| compound | space group | system | functional | remark | result |
|---|---|---|---|---|---|
| Cc BiScO3(010) on Imm2 SrSi6N8(100) | - | - | ML-r2SCAN+rVV10 with HSE06 band edges | - | valence offset (film less substrate) -0.7 eV |
| BaAuPtGe2 | Cm | - | ML-r²SCAN | - | estimated band gap 0.0 eV |
| triclinic AuPS4 | P-1 | point defect Ho_Au | ML-HSE | further charges may be stable; 4f levels left out | transition level above valence band (+1/0) 0.2 eV |
| cubic Fe3Ga7(100) surface | Im-3m | - | ML-r²SCAN | - | work function 4.2 eV |
| C16H14Cl4O2S | P-1 | - | ML-r2SCAN+rVV10 | - | hole mass 10 m_e |
| CrTiAs | P4/nmm | (001) surface | ML-r²SCAN | - | work function 3.6 eV |
| P-3m1 La2O3(0001) on Fd-3m Si(110), fit 3 | - | - | ML-r2SCAN+rVV10 with HSE06 band edges | - | valence offset (film less substrate) -3.0 eV |
| cubic Fr2O | Fm-3m | point defect V_O[0], oxygen-rich environment | ML-r²SCAN | - | formation energy 3.8 eV |
| junction between Sr0.5Pb0.5TiO3 and NaSbO3 on KNbO3(001) | - | - | an ML model of a dielectric-dependent hybrid+SOC | this method failed a lab check | electron barrier from the first layer into the second -1.5 eV |
| hexagonal La3V7Si6(0001) surface | P-62m | - | ML-BEEF-vdW, on RPBE's structures | - | adsorption energy of CO by BEEF-vdW -2.2 eV |
| rhombohedral TiV3Se8 | R-3m | - | ML-r2SCAN+rVV10 | - | formation energy -0.9 eV/atom |
| La2PtZn3 | Pmm2 | - | ML-r²SCAN | - | formation energy -0.6 eV/atom |